Machine-learning estimates (not first-principles results).

| Crystal | Symmetry | Theory | Result |
|---|---|---|---|
| K<sub>4</sub>P<sub>2</sub>O<sub>7</sub> (tetrapotassium diphosphate) | No. 14 | ML-r2SCAN shifted to the HSE06 gap | Abbe number V<sub>d</sub> 79 |
| R-3m PdCoO2(01-12) on I4/mcm CuAl2(110) | - | ML-r2SCAN+rVV10 | minimum interfacial distance 1.82 Å |